Learned estimates of DFT results for real and hypothetical materials:

Formula & Method & Remark & Electron barrier [eV] \\
\hline
LaB6 on CdZnTe2(001) & ML-r2SCAN with HSE06 band edges & this method failed a lab check & 0.53 \\
interface between LaSn$_3$ and 4H-SiC(0001) & ML-r2SCAN with HSE06 band edges & this method failed a lab check & 1.32 \\
interface between IrGa and SiGe(110) & ML-r2SCAN with HSE06 band edges & this method failed a lab check & 0.78 \\
interface between MgAg and c-BN(110) & ML-r2SCAN with HSE06 band edges & this method failed a lab check & 2.06 \\
interface between Ti$_2$AlC and 4H-SiC(0001) & ML-r2SCAN with HSE06 band edges & this method failed a lab check & 0.99 \\
interface between LaRh$_2$ and ZnO(10$\bar{1}$0) & ML-r2SCAN with HSE06 band edges & this method failed a lab check & -0.24 \\
interface between Pd$_2$Si and diamond(001) & ML-r2SCAN with HSE06 band edges & this method failed a lab check & 4.54 \\
interface between YCu$_2$ and GaAs(001) & ML-r2SCAN with HSE06 band edges & this method failed a lab check & 0.29 \\
interface between GdSi$_2$ and AlN(0001) & ML-r2SCAN with HSE06 band edges & this method failed a lab check; 4f levels left out & 2.10 \\
interface between Ca$_5$Au$_2$ and O-terminated diamond(110) & ML-r2SCAN with HSE06 band edges & this method failed a lab check & 3.16 \\
interface between ErSi and N-terminated diamond(111) & ML-r2SCAN with HSE06 band edges & this method failed a lab check; 4f levels left out & 1.50 \\
interface between GdB$_6$ and SiGe(001) & ML-r2SCAN with HSE06 band edges & this method failed a lab check; 4f levels left out & 0.53 \\